ML-r2SCAN+U predicts that Ca2MnWO6 (P21/c) has an isochoric specific heat at 298 K of 0.475 J/(g K).

ML-DFT (r2SCAN) predicts that LaPd14W (Cmmm) has a density of 11.9 g/cm³.

ML-r2SCAN+rVV10 predicts that P3121 BiPO4(0001) on F-43m LiAlSi(100), fit 2 has an interface dipole of 0.69 eV.

ML-DFT (r2SCAN) predicts that RhSn2 (P4/n) has an interband ε2 (0.5 eV) of 49.